Surrogate-model predictions

Within surrogate hybrid DFT (HSE06), a Sr–H defect pair (Sr<sub>Si</sub>–H<sub>i</sub>) in β-trisilicon tetranitride in P6<sub>3</sub>/m is found to have a binding energy E<sub>b</sub> for Sr<sub>Si</sub><sup>-</sup> + H<sub>i</sub><sup>+</sup> -> (Sr<sub>Si</sub>–H<sub>i</sub>)<sup>0</sup> (positive means attraction) of 1.89 eV.

A Mg–Y defect pair (MgSn–YSn) in cassiterite (tin(IV) oxide) was studied in estimated hybrid DFT (HSE06) (remark: shallow levels aren't counted), where its double acceptor level (−/2−) above E<sub>v</sub> equals 1.69 eV.